Predictions of a model fitted to DFT

According to ML-r²SCAN, Zn$_{4}$ScY (Pmmm, orthorhombic) has a mean imaginary dielectric constant ε₂ due to interband transitions at wavelengths of 800 to 2500 nm of 27.0.
At the ML-r²SCAN level, W$_{3}$Sn$_{2}$Ga$_{3}$Al$_{6}$ (R-3m, rhombohedral) shows a mean imaginary dielectric constant ε₂ due to interband transitions at wavelengths of 800 to 2500 nm of 24.0.
According to ML-r²SCAN, PtRhZrTi (I-4m2, tetragonal) has a mean imaginary dielectric constant ε₂ due to interband transitions at wavelengths of 800 to 2500 nm of 38.6.
At the ML-r²SCAN level, WIr$_{14}$Al$_{6}$Ta$_{4}$Hf$_{6}$ (Cmcm, orthorhombic) shows a mean imaginary dielectric constant ε₂ due to interband transitions at wavelengths of 800 to 2500 nm of 27.6.
According to ML-r²SCAN, In$_{5}$Zn$_{3}$La$_{2}$ (Ibam, orthorhombic) has a mean imaginary dielectric constant ε₂ due to interband transitions at wavelengths of 800 to 2500 nm of 39.4.
At the ML-r2SCAN+rVV10 level, MnCoSe$_{4}$ (P2/m, monoclinic) shows a mean imaginary dielectric constant ε₂ due to interband transitions at wavelengths of 800 to 2500 nm of 18.0.
At the ML-r²SCAN level, SnNi$_{2}$HfN (Cmcm, orthorhombic) shows a mean imaginary dielectric constant ε₂ due to interband transitions at wavelengths of 800 to 2500 nm of 31.2.
According to ML-r²SCAN, AuRhYC$_{2}$ (P4/nmm, tetragonal) has a mean imaginary dielectric constant ε₂ due to interband transitions at wavelengths of 800 to 2500 nm of 21.8.
According to ML-r²SCAN, Ag$_{3}$Ni$_{14}$Ga$_{17}$Zn$_{12}$ (Cmce, orthorhombic) has a mean imaginary dielectric constant ε₂ due to interband transitions at wavelengths of 800 to 2500 nm of 42.8.
According to ML-r²SCAN, Ca$_{8}$Si$_{2}$BiSb (P4/mmm, tetragonal) has a mean imaginary dielectric constant ε₂ due to interband transitions at wavelengths of 800 to 2500 nm of 2.1.
At the ML-r²SCAN level, SrCuPt3 (Cmcm) shows a mean imaginary dielectric constant ε₂ due to interband transitions at wavelengths of 800 to 2500 nm of 35.1.
At the ML-r²SCAN level, Ca$_{3}$In$_{12}$Mg (P4/mmm, tetragonal) shows a mean imaginary dielectric constant ε₂ due to interband transitions at wavelengths of 800 to 2500 nm of 76.1.
At the ML-r²SCAN level, Mg3Rh3Sb (R-3m) shows a mean imaginary dielectric constant ε₂ due to interband transitions at wavelengths of 800 to 2500 nm of 31.2.
According to ML-r2SCAN+rVV10, Y$_{4}$SiTe$_{3}$ (I4/mmm, tetragonal) has a mean imaginary dielectric constant ε₂ due to interband transitions at wavelengths of 800 to 2500 nm of 6.2.
According to ML-r²SCAN, SnIn$_{3}$Sr (P4mm, tetragonal) has a mean imaginary dielectric constant ε₂ due to interband transitions at wavelengths of 800 to 2500 nm of 27.3.
According to ML-r²SCAN, Pt$_{2}$Sr$_{3}$Pd$_{2}$ (C2/m, monoclinic) has a mean imaginary dielectric constant ε₂ due to interband transitions at wavelengths of 800 to 2500 nm of 22.9.
At the ML-r²SCAN level, Ir$_{4}$GaZn$_{5}$MnHf (P4/mmm, tetragonal) shows a mean imaginary dielectric constant ε₂ due to interband transitions at wavelengths of 800 to 2500 nm of 30.2.
According to ML-r²SCAN, Dy$_{4}$RhS$_{5}$ (Immm, orthorhombic) has a mean imaginary dielectric constant ε₂ due to interband transitions at wavelengths of 800 to 2500 nm of 12.8.
At the ML-r²SCAN level, CoFeCuV (F-43m, cubic) shows a mean imaginary dielectric constant ε₂ due to interband transitions at wavelengths of 800 to 2500 nm of 49.9.
At the ML-r²SCAN level, AlGa$_{2}$Ir$_{2}$NiZr$_{3}$ (Amm2, orthorhombic) shows a mean imaginary dielectric constant ε₂ due to interband transitions at wavelengths of 800 to 2500 nm of 30.0.
At the ML-r²SCAN level, Au$_{4}$Pt$_{3}$Ca (P4/mmm, tetragonal) shows a mean imaginary dielectric constant ε₂ due to interband transitions at wavelengths of 800 to 2500 nm of 36.5.
At the ML-r²SCAN level, AuCu$_{5}$La$_{6}$ (Immm, orthorhombic) shows a mean imaginary dielectric constant ε₂ due to interband transitions at wavelengths of 800 to 2500 nm of 21.5.
According to ML-r²SCAN, Ru$_{3}$ThY$_{2}$ (Cm, monoclinic) has a mean imaginary dielectric constant ε₂ due to interband transitions at wavelengths of 800 to 2500 nm of 40.1.
At the ML-r2SCAN+U level, SmZnP$_{4}$ (Cmmm, orthorhombic) shows a mean imaginary dielectric constant ε₂ due to interband transitions at wavelengths of 800 to 2500 nm of 9.3.
At the ML-r²SCAN level, CuCoHfCa$_{6}$Sb$_{3}$ (P-42m, tetragonal) shows a mean imaginary dielectric constant ε₂ due to interband transitions at wavelengths of 800 to 2500 nm of 12.0.
At the ML-r²SCAN level, HfNiMg$_{4}$ (P4/mcc, tetragonal) shows a mean imaginary dielectric constant ε₂ due to interband transitions at wavelengths of 800 to 2500 nm of 50.7.
According to ML-r²SCAN, Ru$_{14}$CoMn$_{7}$Sc$_{2}$Zr$_{22}$ (Immm, orthorhombic) has a mean imaginary dielectric constant ε₂ due to interband transitions at wavelengths of 800 to 2500 nm of 37.3.
According to ML-r²SCAN, Ca2AgGa3 (Cm) has a mean imaginary dielectric constant ε₂ due to interband transitions at wavelengths of 800 to 2500 nm of 25.7.
According to ML-r²SCAN, Heusler AlHfRu$_{2}$ has a mean imaginary dielectric constant ε₂ due to interband transitions at wavelengths of 800 to 2500 nm of 14.6.
At the ML-r²SCAN level, Ga$_{2}$Ni$_{6}$B (Fm-3m, cubic) shows a mean imaginary dielectric constant ε₂ due to interband transitions at wavelengths of 800 to 2500 nm of 45.3.
At the ML-r²SCAN level, LaGa12Sn3 (P4/mmm) shows a mean imaginary dielectric constant ε₂ due to interband transitions at wavelengths of 800 to 2500 nm of 97.0.
According to ML-r²SCAN, Au$_{3}$Cu$_{12}$GaMn$_{2}$ (P2/m, monoclinic) has a mean imaginary dielectric constant ε₂ due to interband transitions at wavelengths of 800 to 2500 nm of 48.7.